# ML estimates (not calculations)

Crystal & Symmetry & System & Functional & Remark & Result \\
\hline
rhombohedral Cr3WO6(10-11) slab & R-3 & - & ML-r²SCAN+U & - & surface energy 1.49 J/m2 \\
Li2YInTe4 & I-42m & - & ML-r²SCAN+rVV10 & - & formation energy -1.04 eV/atom \\
Sr2W3O10 & C2/m & - & ML-r²SCAN+U & without LO-TO splitting & highest zone-center phonon frequency 892 cm-1 \\
tetragonal Sr2PtMoO6 & I4/m & - & ML-r²SCAN+U & - & shear modulus 53 GPa \\
CuAu(101) on Ca-terminated CaZrO3(010) & - & - & ML-r²SCAN+rVV10 & this method failed a lab check & work of separation 0.98 J/m² \\
orthorhombic Ag2BiGaO4 & Ibam & - & ML-r2SCAN & - & electronic permittivity 6.15 \\
Co(0001) on PbF2(111) (fluorite structure) & - & - & ML-r²SCAN+rVV10 with HSE06 band edges & - & electron barrier 2.32 eV \\
Zn0.375Mg0.625S/In0.375Al0.5625Ga0.0625P on GaAs(001) & - & - & ML-HSE06 with spin–orbit coupling & this method failed a lab check & hole barrier from the first layer into the second -1.42 eV \\
triclinic Sr7V4Ge12O41 & P-1 & - & ML-r2SCAN & - & hole mass 10.5 m_e \\
orthorhombic Sr3BiS7 & Imm2 & - & ML-r²SCAN+rVV10 & - & hole mass 2.19 m_e \\
V2PdAl & P4/mmm & - & ML-r2SCAN & - & formation energy -0.41 eV/atom \\
hexagonal Re & P63/mmc & isolated Ga solute atom & ML-r2SCAN & - & heat of solution from its element 0.36 eV \\
Ta0.46Ti0.41Hf0.13O2.23 glass & - & - & ML-r²SCAN+rVV10 & a learned potential made the glass & Young's modulus 106 GPa \\
CaAg10PdPt & I41md & - & ML-r2SCAN & - & plasma frequency 5.35 eV \\
Ta0.82Sc0.18O2.32 glass & - & - & ML-r²SCAN+rVV10 & a learned potential made the glass & formation energy -3.15 eV/atom \\
triclinic BInTeS4 & P-1 & - & ML-HSE06 & - & electronic permittivity 6.82 \\
BiOI(001) [P4/nmm]/AlInP2(100) [P-4m2] [zincblende (110)] junction & - & - & ML-r²SCAN+rVV10 & this method failed a lab check & work of separation 0.21 J/m² \\
tetragonal Ni4AgGa3 & P4/mmm & - & ML-r2SCAN & - & plasma frequency 5.56 eV \\
ZrGa deposited on BP(001) & - & - & ML-r²SCAN with HSE06 band edges & this method failed a lab check & electron barrier 0.97 eV \\
β-(Al0.375Ga0.625)2O3–β-Al0.5In0.25Ga1.25O3 heterointerface (substrate: β-Al0.5Ga1.5O3(−201)) & - & - & an ML model of a dielectric-dependent hybrid with spin–orbit coupling & this method failed a lab check & hole barrier from the first layer into the second -0.30 eV \\
rhombohedral Mn2Co2Ge(10-11) slab & R-3m & - & ML-r2SCAN & - & work function 3.95 eV \\
rhombohedral Cs3TiGa3O8 & R-3m & - & ML-r²SCAN+U & - & hole mass 2.86 m_e \\
β-Al0.25Ga1.75O3/β-Al0.5In0.5GaO3 on β-Al1.25Ga0.75O3(010) & - & - & an ML model of a dielectric-dependent hybrid with spin–orbit coupling & this method failed a lab check & hole barrier from the first layer into the second -0.26 eV \\
monoclinic Pt2Cu2NpS5 & C2/m & - & ML-r2SCAN & - & bulk modulus 93 GPa \\
ZnCdSe (31.25% Zn)–In0.25Ga0.75As0.4375Sb0.5625 heterointerface (substrate: InP(001)) & - & - & ML-HSE06 with spin–orbit coupling & this method failed a lab check & electron barrier from the first layer into the second 0.27 eV \\
NbFeSb(110) [F-43m]/ZnO(10-10) [P63mc] heterointerface & - & - & ML-r²SCAN+rVV10 with HSE06 band edges & - & valence offset (film less substrate) 2.13 eV \\
Tb4MgGa7PdAu6 & C2/m & - & ML-r²SCAN, quasi-harmonic to first order & - & mean linear thermal expansion at 300 K by r2SCAN 14.0 10⁻⁶/K \\
Sr3NiGe2O8 & P-3m1 & - & ML-HSE06 & - & predicted band gap 5.20 eV \\
monoclinic CoSb2Se4(20-1) slab & C2/m & from the bulk band edges & ML-HSE06 & - & ionization energy 5.19 eV \\
amorphous Be0.8Si0.2O1.2/single-layer MoS2 interface & - & - & ML-r²SCAN with hybrid band edges & a learned potential made the glass; this method failed a lab check & electron barrier 3.46 eV \\
InGaAs (56.25% In)–In0.125Al0.875As0.125P0.875 heterointerface (substrate: InAs0.625P0.375(001)) & - & - & ML-HSE06 with spin–orbit coupling & this method failed a lab check & hole barrier from the first layer into the second 0.44 eV \\
Sc3Be/amorphous HfO2 stack, with 7 O/nm² at the interface & - & - & ML-r2SCAN & a learned potential made the glass & unrelaxed work of separation 3.50 J/m² \\